Note: every value here is a machine-learned estimate of the named method's result; none was calculated or measured. Some random noise has been added.

Result for rutile TiO2 with H occupying one O site sitting right next to a single N interstitial, estimated HSE06 level, neutral-state binding energy: 2.9 eV.
The complex binding energy (sum of the two neutral formation energies minus that of the neutral pair) that estimated HSE06 assigns to a vacancy on the La sublattice with the H-on-O substitution as its nearest neighbour in hexagonal La2O3 is about 1.3 eV.
The estimated HSE06 prediction for the neutral binding energy (referenced to the two isolated neutral defects, positive if pairing is favoured) of a complex of an interstitial C atom and the Mo_i defect at nearest-neighbour separation in ZrSiO4 (I41/amd) is 5.28 eV.
Estimated HSE06 | a complex of the Cu interstitial and substitutional As on the Se site at nearest-neighbour separation in ZnSe | pair binding strength (energy by which the neutral pair lies below its separate neutral constituents) | 2.8 eV
